Surrogate-model predictions

P-3m1 Nd2O3(0001) on P-3m1 SnSe2(0001) | ML-r²SCAN+rVV10 | work of separation: 0.5 J/m²
TaN (10-10) [P-6m2]/ZrB<sub>2</sub> (10-11) | ML-r²SCAN+rVV10 | work of separation: 2.8 J/m²
TiGa<sub>3</sub> (112)/Pb (100) | ML-r²SCAN+rVV10 | work of separation: 1.3 J/m²
I4/mmm Pt2Si(100) on Pm-3m ZrIr3(100) | ML-r²SCAN+rVV10 | work of separation: 4.1 J/m²
Fd-3m HfMo2(110) on P63/mmc Lu(0001) | ML-r²SCAN+rVV10 | work of separation: 3.6 J/m²
Ni<sub>2</sub>In<sub>3</sub> (01-11)/Pd<sub>3</sub>S (001) | ML-r²SCAN+rVV10 | work of separation: 2.6 J/m²
Pm-3m Pd3Sn(110) on Fm-3m Pd(110) | ML-r²SCAN+rVV10 | work of separation: 4.1 J/m²
Mo<sub>3</sub>Si (100)/cubic ZrO<sub>2</sub> (110) | ML-r²SCAN+rVV10 (remark: this method failed a lab check: work of separation) | work of separation: 1.8 J/m²
P63/mmc GaS(0001) on P63/mmc K3Sb(10-10) | ML-r²SCAN+rVV10 | work of separation: 0.3 J/m²
WSi<sub>2</sub> (001)/SnTe (110) | ML-r²SCAN+rVV10 (remark: this method failed a lab check: work of separation) | work of separation: 1.3 J/m²
HoTe (100)/NbSe<sub>2</sub> (0001) | ML-r²SCAN+rVV10 | work of separation: 1.1 J/m²
Li (111)/CaCd<sub>2</sub>P<sub>2</sub> (10-11) | ML-r²SCAN+rVV10 (remark: this method failed a lab check: work of separation) | work of separation: 1.3 J/m²
Ta (110)/Pr<sub>2</sub>O<sub>2</sub>S (01-11) | ML-r²SCAN+rVV10 (remark: this method failed a lab check: work of separation) | work of separation: 1.8 J/m²
Ir (110)/SrH<sub>2</sub> (001) | ML-r²SCAN+rVV10 (remark: this method failed a lab check: work of separation) | work of separation: 2.5 J/m²
YP (100)/Ca<sub>2</sub>Ge (001) | ML-r²SCAN+rVV10 (remark: this method failed a lab check: work of separation) | work of separation: 1 J/m²
Co<sub>2</sub>MnSi (110)/Co<sub>2</sub>FeAl (111) | ML-r²SCAN+rVV10 | work of separation: 4.3 J/m²
PrMg<sub>2</sub> (110)/BAs (110) | ML-r²SCAN+rVV10 (remark: this method failed a lab check: work of separation) | work of separation: 2.5 J/m²
hexagonal BN (0001)/SrCuAs (10-10) | ML-r²SCAN+rVV10 | work of separation: 0.4 J/m²
TiRu (111)/Nb (110) | ML-r²SCAN+rVV10 | work of separation: 4.6 J/m²
NdS (100)/hexagonal Co (10-10) | ML-r²SCAN+rVV10 | work of separation: 2.1 J/m²
LaPd<sub>3</sub> (100)/RuSe<sub>2</sub> (100) | ML-r²SCAN+rVV10 (remark: this method failed a lab check: work of separation) | work of separation: 2.1 J/m²
P63/mmc C(0001) on Fm-3m TbAs(100) | ML-r²SCAN+rVV10 | work of separation: 0.1 J/m²
Au (111)/MgF<sub>2</sub> (110) interface | ML-r²SCAN+rVV10 (remark: this method failed a lab check: a work of adhesion's change between two substrates) | work of separation: 0.4 J/m²
Ti<sub>2</sub>GaC (0001)/YH<sub>2</sub> (111) | ML-r²SCAN+rVV10 | work of separation: 2.3 J/m²